Estimates for ideal, clean interfaces

We ran surrogate r²SCAN+rVV10 on InN (112̄0) with a FeSe₂ (101) overlayer and found that its work of separation is 1.33 J/m².
We ran surrogate r²SCAN+rVV10 on Rb₂SnCl₆ (111) with a monoclinic BiVO₄ (010) overlayer and found that its work of separation is 0.28 J/m².
We ran surrogate r²SCAN+rVV10 on Ti₂N (110) with a Ti₅Si₄ (100) overlayer and found that its work of separation is 3.87 J/m².
We ran surrogate r²SCAN+rVV10 on Ni₃B (011) with a Ti₂AlC (0001) overlayer and found that its work of separation is 5.1 J/m².